Machine-learning estimates, not calculations

Interstitially diffusing Cr in charge state +3 in SnO (tetragonal) was studied in surrogate r2SCAN, where its migration barrier equals 0.99 eV.

Within estimated HSE06, a nearest-neighbor pair of P in place of one O atom and a Ba atom occupying a Hf site in monoclinic HfO2 in P21/c is found to have an energy gain upon Ba_Hf(-2) + P_O(-1) → Ba_Hf–P_O(-3) of -0.21 eV.

Within ML-estimated HSE06, sulfur migration by the interstitial mechanism in BeO in P63mc (wurtzite, charge 0) is found to have a migration barrier of 1.46 eV.

Te in place of one C atom beside N at a C site in 4H-SiC was studied in ML-estimated HSE06, where its binding energy of the neutral pair equals 0.52 eV.

One Mg atom in place of a host In atom paired with the Nb-on-In substitution at nearest-neighbour distance in crystalline InGaZnO4, with Ga and Zn ordered in rows was studied in surrogate HSE06, where its binding energy of the neutral pair equals 3.28 eV.

Within surrogate r2SCAN, Ta in interstitial configuration, q = +4 in ZrO2 (monoclinic) is found to have a migration barrier of 2.28 eV.

Within ML-estimated r2SCAN, W migration by the interstitial mechanism in Al2O3 in C2/m (θ-phase, charge +3) is found to have an energy barrier for diffusion (excluding formation) of 1.58 eV.

The 1NN complex of one O atom in place of a host N atom with the Hf_Ga substitutional defect in hexagonal GaN was studied in estimated HSE06, where its binding energy (positive if they attract) (Fermi level at the valence band's top) equals -0.52 eV.

Within ML-estimated HSE06, a V_Zn vacancy beside Cd substituting for Zn in wurtzite ZnO in P63mc is found to have a E_B (neutral) of 0.45 eV.

Ge on Ga's site next to Mn on Ga's site in β-Ga2O3 was studied in ML-HSE06, where its reaction energy gain for Ge_Ga(+1) + Mn_Ga(-1) → Ge_Ga–Mn_Ga(0) equals 0.43 eV.

In substituting for Hf beside an As atom occupying a Hf site in HfZrO4 in Pc (an ordered alloy) was studied in estimated HSE06, where its binding energy (positive if they attract) (between neutral defects) equals 3.42 eV.

Within ML-HSE06, a nearest-neighbor pair of interstitial copper and silicon at an oxygen site in alpha-quartz SiO2 in P3221 is found to have an energy released by the reaction Si_O(-1) + Cu_i(+1) → Si_O–Cu_i(0) of 3.11 eV.